# Output of a DFT surrogate for real and hypothetical materials (not simulated directly)

[ML-r²SCAN] Ti4RhPd [No. 65]: plasma energy ħω_p = 4.02 eV